Within ML-r²SCAN, BaPtZnTl2 (space group I-4m2) is found to have an ω_p,max of 4.65 eV.